A fitted model's guesses for real and hypothetical materials

ML-r2SCAN gives FeCo5Ga2 [P4/mmm] a crystal density of 8.86 g/cc.

ML-r2SCAN predicts that SnCuGaSrGe4 [Pm] has a CIELAB lightness L* of 78.8.

ML-r2SCAN gives Cd2TeS [P-4m2] a largest effective e31 of a substrate-clamped film of 0.202 C m⁻².

ML-r2SCAN+rVV10 gives Pnnm OsSb2(110) on R-3m Ba3Nb2O8(0001) an interface dipole potential of 1.39 eV.